Learned estimates of DFT results for real and hypothetical materials (not first-principles results).

Calculations on IrRhMg4Si2 [P-6m2, no. 187] with ML-r2SCAN meta-GGA yield a reflectivity at 633 nm of 50.0 %. With ML-r2SCAN meta-GGA, we obtain for AgCaAs [P-62m, no. 189] a reflectivity at 633 nm of 38.9 %. Calculations on Al2SnBa [Cmcm, no. 63] with ML-r2SCAN meta-GGA yield a reflectivity at 633 nm of 54.2 %. Calculations on Pt12Ni9Co2Zr [Cmmm, no. 65] with ML-r2SCAN meta-GGA yield a reflectivity at 633 nm of 65.1 %. With ML-r2SCAN meta-GGA, we obtain for W2NiPd [F-43m, no. 216] a reflectivity at 633 nm of 59.8 %. With ML-r2SCAN meta-GGA, we obtain for ScPdCu [Cmcm] a reflectivity at 633 nm of 51.1 %. Calculations on Nb4MoSn2In [I4/mcm] with ML-r2SCAN meta-GGA yield a reflectivity at 633 nm of 55.4 %. Calculations on GaAl5Zr4La [Fm-3m, no. 225] with ML-r2SCAN meta-GGA yield a reflectivity at 633 nm of 53.9 %. With ML-r2SCAN meta-GGA, we obtain for InLa2Si5 [Amm2, no. 38] a reflectivity at 633 nm of 59.2 %. With ML-r2SCAN+rVV10, we obtain for UHg2Br5 [I4/mmm, no. 139] a reflectivity at 633 nm of 34.8 %. Calculations on Pt3Ru6InC4 [Cmm2, no. 35] with ML-r2SCAN meta-GGA yield a reflectivity at 633 nm of 58.1 %. Calculations on Sc8Hf2Zr [C2/m] with ML-r2SCAN meta-GGA yield a reflectivity at 633 nm of 53.4 %. With ML-r2SCAN meta-GGA, we obtain for Y6ZnSi [R-3] a reflectivity at 633 nm of 53.6 %. With ML-r2SCAN meta-GGA, we obtain for AgZn3Al3Sc6Sr [P-6m2, no. 187] a reflectivity at 633 nm of 54.9 %. With ML-r2SCAN meta-GGA, we obtain for Ga2In4Mg9CaSi6 [P4_2/mnm, no. 136] a reflectivity at 633 nm of 61.5 %. Calculations on Ag2Co4Zn10Mg7 [P-6m2, no. 187] with ML-r2SCAN meta-GGA yield a reflectivity at 633 nm of 65.2 %.